Formula; Space group; System; Functional; Remark; Result
monoclinic RbAuHg2Se; C2/c; (001) face; ML-r2SCAN+rVV10; -; surface energy 0.38 J/m²
amorphous Co73Zr14P13; -; -; ML-DFT-r2SCAN; "a learned potential made the glass; the modulus is about 15% above a fully relaxed glass's"; Young's modulus 151 GPa
orthorhombic Ba4SeSI4; Ibam; -; ML-r2SCAN+rVV10; -; formation energy -2.21 eV per atom
RbBr(100) covered by Tc(10-11); -; -; ML-r2SCAN+rVV10 with HSE06 band edges; this method failed a lab check; electron barrier 1.31 eV
amorphous La80W10Cu10 oxide; -; -; ML-r2SCAN+rVV10; a learned potential made the glass; density 6.36 g/cm³
triclinic Y13N62; P-1; -; ML-DFT-PBEsol; -; shear modulus 23.8 GPa
monoclinic V2CrH2F8; C2/m; -; ML-r2SCAN+U and HSE06; -; electronic permittivity 2.29
CaMn4Si5O15; P-1; -; ML-DFT-HSE06; -; electronic permittivity 2.91
interface between ScRu and SiGe(110); -; -; ML-DFT-r2SCAN; -; interface energy -0.63 J/m²
LuGeO3Cl; C2/m; -; ML-DFT-r2SCAN; -; hole mass 4.3 m_e
monoclinic C5H8O4; C2/c; -; ML-r2SCAN+rVV10; -; electron effective mass 4.8 electron masses
a-Mg0.51Al0.37Si0.07Ti0.05O1.3; -; -; an ML model of a learned potential; -; density 2.91 g/cm³
monoclinic Rb2TlAgH2O2F2; Cm; -; ML-DFT-r2SCAN; -; estimated band gap 2.33 eV
Cd gate on a-HfSiO4, with 4.5 O/nm² at the interface; -; -; ML-DFT-r2SCAN; "a learned potential made the glass; this method failed a lab check"; effective work function 4.94 eV
orthorhombic TiTaF7; C2221; (501) face; an ML model of the study of adsorption in HSE06+D4 (starting from r2SCAN's structures); -; adsorption energy of CO by HSE06+D4 -1.08 eV
monoclinic Zn4OF6; C2/c; -; ML-DFT-HSE06; -; estimated band gap 4.54 eV